Estimated by a model fitted to DFT

compound	method	remark	result
NbO(110)/Mg(0001) interface	ML-predicted r2SCAN+rVV10	this method has passed no lab check, and failed one on pairs that react	reversible work per unit area to separate the interface into two free surfaces 1.99 J/m²
Imm2 Cu2GeTe3(010) on Pm-3m ScF3(100)	ML-predicted r2SCAN+rVV10	this method failed a lab check: work of separation	work per unit area to separate the interface into two free surfaces 0.47 J/m²
P63/mmc CuS(0001)/Fd-3m LiZn(111) interface	ML-predicted r2SCAN+rVV10	-	work per unit area to separate the interface into two free surfaces 1.63 J/m²
P-421c Pd4S(001)/Pm-3m KHgF3(100) interface	ML-predicted r2SCAN+rVV10	this method failed a lab check: work of separation	work per unit area to separate the interface into two free surfaces 1.94 J/m²